Machine-learning estimates, not calculations

alpha-quartz germanium(IV) oxide (space group P3₁21), P_Ge–K_Ge center
functional: estimated HSE06 hybrid DFT
pairing energy (isolated defects minus complex) for K_Ge (q = +1) + P_Ge (q = +1) ⇌ (K_Ge–P_Ge) (q = +2): 0.71 eV

4H-carborundum, N–vacancy pair moving on the Si sublattice, neutral charge state
functional: ML-estimated r2SCAN meta-GGA
migration barrier: 6.61 eV

HfO2 (space group Pca21), K on Hf's site next to N on O's site
functional: ML-predicted HSE06 hybrid DFT
remark: shallow levels aren't counted
acceptor level (0/-1) above Ev: 2.44 eV

2H-aluminium nitride, Nᵢ–V_Al center
functional: estimated HSE06 hybrid DFT
remark: shallow levels aren't counted
triple donor level (+3/+2) below Ec: 5.42 eV

h-boron nitride (space group P6₃/mmc), Niᵢ–Si_B center
functional: ML-predicted HSE06 hybrid DFT
pairing energy (isolated defects minus complex) for Fermi energy at the conduction band edge: 1.03 eV

diamond-cubic Ge (space group Fd-3m), Ga on Ge's site next to Sr on Ge's site
functional: ML-HSE06 hybrid DFT
pairing energy (isolated defects minus complex) for Ga_Ge (q = -1) + Sr_Ge (q = +1) ⇌ (Ga_Ge–Sr_Ge) (q = 0): 0.82 eV

α-Al2O3 (space group R-3c), Nb on Al's site next to Y on Al's site
functional: ML-estimated HSE06 hybrid DFT
remark: shallow levels aren't counted
acceptor level (0/-1) above Ev: 6.9 eV

monoclinic gallium sesquioxide, Gaᵢ–Ni_Ga center
functional: ML-predicted HSE06 hybrid DFT
pairing energy (isolated defects minus complex) for Fermi energy at the conduction band edge: 1.04 eV

HfZrO4 (space group Pc), Ta on Hf's site next to interstitial Cr, an ordered alloy
functional: ML-HSE06 hybrid DFT
pairing energy (isolated defects minus complex) for Ta_Hf (q = -3) + Crᵢ (q = -2) ⇌ (Ta_Hf–Crᵢ) (q = -5): 0.42 eV

monoclinic ZrO2 (space group P21/c), Ba on Zr's site next to N on O's site
functional: surrogate HSE06 hybrid DFT
pairing energy (isolated defects minus complex) for Ba_Zr (q = 0) + N_O (q = +3) ⇌ (Ba_Zr–N_O) (q = +3): 2.92 eV

zinc-blende gallium monophosphide, V_Ga–F_P center
functional: surrogate HSE06 hybrid DFT
remark: shallow levels aren't counted
triple acceptor level (-2/-3) above Ev: 2.07 eV

zinc-blende Si₀.₅Ge₀.₅, Hᵢ–Bi_Si center, compositionally ordered alloy
functional: ML-HSE06 hybrid DFT
remark: shallow levels aren't counted
transition level (+2/0) below Ec: 1.08 eV